ML estimates for real and hypothetical materials (not simulated directly):

Compound, Space group, System, Theory, Remark, Result
Si0.67B0.3Mg0.03O1.82 glass, -, -, ML-r²SCAN with HSE06's shift, a learned potential made the glass; this method failed a lab check, estimated Tauc band gap 7.97 eV
MgY contact on F-terminated diamond(110), -, -, ML-r²SCAN with HSE06 band edges, this method failed a lab check, n-type SBH 0.88 eV
AlMg2BiO6, "R3, no. 146", (11-20) facet, ML-r2SCAN meta-GGA, -, OH adsorption energy (r2SCAN) 0.39 eV
amorphous Al37Ba37Si14Ca12 oxide, -, -, ML-r²SCAN+rVV10, a learned potential made the glass, formation energy E_f -3.23 eV atom⁻¹
SnNb2Ti, "Ama2, no. 40", (013) facet, ML-r2SCAN meta-GGA, -, work function 3.93 eV
NbTc–hafnium oxide interface, -, -, ML-r2SCAN meta-GGA, a learned potential made the glass; this method failed a lab check, metal gate effective work function 3.86 eV
Nb0.34Te0.3Ta0.22Ti0.14O2.28 glass, -, -, ML-r²SCAN+rVV10, a learned potential made the glass, formation energy E_f -2.46 eV atom⁻¹
dicobalt silicide contact on β-Ga2O3(-201), -, -, ML-r²SCAN with HSE06 band edges, this method failed a lab check, n-type SBH 0.10 eV
AlW4Nb, "C2/m, no. 12", -, ML-r2SCAN meta-GGA, -, formation energy from the elements -0.05 eV atom⁻¹
platinum monobismuthide contact on gallium phosphide (110), -, -, ML-r²SCAN with HSE06 band edges, this method failed a lab check, n-type SBH 1.39 eV
Ru6VSi5, "Cmmm, no. 65", (110) facet, ML-r2SCAN meta-GGA, -, work function 4.82 eV
Sn2Sr3Cu3Pt2Hf5, "P4mm, no. 99", -, ML-r²SCAN+rVV10, -, incompressibility 77 GPa